# Properties predicted by machine learning for possibly hypothetical materials (not calculations)

formula  space group  theory  result
K<sub>2</sub>ThAs<sub>2</sub>O<sub>8</sub> (010) surface  No. 14  ML-r2SCAN+rVV10  ionisation energy 6.16 eV
MgNb<sub>3</sub>Cr<sub>5</sub>S<sub>14</sub> (magnesium niobium chromium sulfide)  No. 107  ML-DFT-r2SCAN  plasma frequency ω<sub>p</sub> 0.96 eV